Rough figures, taken from calculations and perturbed at random

approximate DFT-HSE06 run on monoclinic hafnium(IV) oxide (P21/c), S at the O position paired with Sn at the Hf position (remark: a level of S_O–Sn_Hf may be missing) finished: (0/2−) level relative to the valence band maximum = 4.25 eV